Surrogate-model predictions

## monoclinic zirconia (P21/c), B–Hf complex (BZr–HfZr)
ML-HSE06 hybrid DFT results
binding energy of the complex (positive means attraction) for B_Zr²⁺ + Hf_Zr⁰ → (B_Zr–Hf_Zr)²⁺: 0.01 eV

## ZB indium phosphide, B–Sr complex (BIn–SrIn)
ML-estimated HSE06 hybrid DFT results
binding energy of the complex (positive means attraction) for B_In⁰ + Sr_In⁺ → (B_In–Sr_In)⁺: 0.51 eV

## alpha-quartz SiO2 (P3221), Ga on Si's site next to interstitial vanadium (V, which isn't a vacancy)
ML-predicted HSE06 hybrid DFT results
binding energy of the complex (positive means attraction) for Ga_Si⁰ + vanadium_i²⁺ → (Ga_Si–vanadium_i)²⁺: 1.58 eV

## diamond cubic silicon (Fd-3m), vacancy–N complex (V_Si–N_i)
ML-predicted HSE06 hybrid DFT results
binding energy of the complex (positive means attraction) for V_Si⁰ + N_i⁺ → (V_Si–N_i)⁺: 2.62 eV